# Approximate values from a learned model for known or invented materials

ML-HSE06 + spin-orbit coupling run on In0.375Ga0.625As/AlAs0.75Sb0.25 on Al0.25Ga0.75P(001) (remark: this method failed a lab check) finished: electron barrier from the first layer into the second = -0.12 eV
ML-HSE06 + spin-orbit coupling run on Zn₀.₅₆₂₅Cd₀.₄₃₇₅Se/Zn₀.₈₁₂₅Cd₀.₁₈₇₅S₀.₂₅Se₀.₇₅ heterojunction, pseudomorphic on InP(001) (remark: this method failed a lab check) finished: electron barrier from the first layer into the second = 0.22 eV
ML-HSE06 + spin-orbit coupling run on AlAs0.875P0.125/Al0.3125Ga0.6875P on GaP(110) (remark: this method failed a lab check) finished: electron barrier from the first layer into the second = 0.49 eV
ML-HSE06 + spin-orbit coupling run on In₀.₆₂₅Ga₀.₃₇₅As₀.₈₇₅Sb₀.₁₂₅/In₀.₃₁₂₅Ga₀.₆₈₇₅As₀.₂₅Sb₀.₇₅ heterojunction, pseudomorphic on InP(001) (remark: this method failed a lab check) finished: electron barrier from the first layer into the second = 0.56 eV
ML-HSE06 + spin-orbit coupling run on In0.25Al0.375Ga0.375As/ZnS0.25Te0.75 on In0.4375Ga0.5625As(001) (remark: this method failed a lab check) finished: electron barrier from the first layer into the second = 0.48 eV
ML-HSE06 + spin-orbit coupling run on In₀.₆₂₅Ga₀.₃₇₅As₀.₆₈₇₅P₀.₃₁₂₅/In₀.₂₅Al₀.₁₂₅Ga₀.₆₂₅As₀.₅Sb₀.₅ heterojunction, pseudomorphic on InP(001) (remark: this method failed a lab check) finished: electron barrier from the first layer into the second = 0.41 eV
ML-HSE06 + spin-orbit coupling run on Ge₀.₉₃₇₅Sn₀.₀₆₂₅/MgS heterojunction, pseudomorphic on Si₀.₇₅Ge₀.₂₅(001) (remark: this method failed a lab check) finished: electron barrier from the first layer into the second = 0.52 eV
ML-HSE06 + spin-orbit coupling run on GaAs/In₀.₅Al₀.₅As₀.₈₁₂₅P₀.₁₈₇₅ heterojunction, pseudomorphic on In₀.₂₅Al₀.₇₅As(001) (remark: this method failed a lab check) finished: electron barrier from the first layer into the second = 0.29 eV
ML-HSE06 + spin-orbit coupling run on Hg0.1875Cd0.8125S0.875Se0.125/Hg0.0625Mg0.9375S0.8125Te0.1875 on GaAs(001) (remark: this method failed a lab check) finished: electron barrier from the first layer into the second = 1.26 eV
ML-HSE06 + spin-orbit coupling run on Hg₀.₀₆₂₅Mg₀.₉₃₇₅Se/In₀.₆₂₅Ga₀.₃₇₅As heterojunction, pseudomorphic on InAs₀.₄₃₇₅P₀.₅₆₂₅(110) (remark: this method failed a lab check) finished: electron barrier from the first layer into the second = -0.98 eV
ML-HSE06 + spin-orbit coupling run on Si0.09375Ge0.90625/In0.5Ga0.5P on AlP(001) (remark: this method failed a lab check) finished: electron barrier from the first layer into the second = 0.11 eV
ML-HSE06 + spin-orbit coupling run on In₀.₆₂₅Al₀.₃₇₅As/Al₀.₇₅Ga₀.₂₅Sb heterojunction, pseudomorphic on InP(001) (remark: this method failed a lab check) finished: electron barrier from the first layer into the second = 0.55 eV
ML-HSE06 + spin-orbit coupling run on In₀.₇₅Ga₀.₂₅P/ZnS₀.₆₈₇₅Se₀.₀₆₂₅Te₀.₂₅ heterojunction, pseudomorphic on Si₀.₇₅Ge₀.₂₅(001) (remark: this method failed a lab check) finished: electron barrier from the first layer into the second = 0.26 eV
ML-HSE06 + spin-orbit coupling run on Al₀.₁₈₇₅Ga₀.₈₁₂₅As₀.₂₅P₀.₇₅/Zn₀.₇₅Mg₀.₂₅S₀.₃₇₅Se₀.₅₆₂₅Te₀.₀₆₂₅ heterojunction, pseudomorphic on GaAs(001) (remark: this method failed a lab check) finished: electron barrier from the first layer into the second = -0.02 eV
ML-HSE06 + spin-orbit coupling run on GaAs/In₀.₉₃₇₅Al₀.₀₆₂₅As heterojunction, pseudomorphic on InP(001) (remark: this method failed a lab check) finished: electron barrier from the first layer into the second = -0.30 eV
ML-HSE06 + spin-orbit coupling run on ZnS₀.₂₅Se₀.₇₅/In₀.₁₂₅Al₀.₈₇₅P₀.₈₁₂₅Sb₀.₁₈₇₅ heterojunction, pseudomorphic on Zn₀.₇₅Cd₀.₂₅Se(001) (remark: this method failed a lab check) finished: electron barrier from the first layer into the second = -0.07 eV